Neural-network predictions for real and hypothetical materials (not simulated directly).

ML-r²SCAN predicts that a (201) slab of Mn$_2$Au$_2$Te (manganese gold telluride) (space group C2/m) has an E$_{ads}$(F) from r2SCAN of -0.8 eV. ML-r²SCAN predicts that a (10-10) slab of IrSb (iridium antimonide) (space group P6$_3$/mmc) has an E$_{ads}$(H) from r2SCAN of -0.5 eV.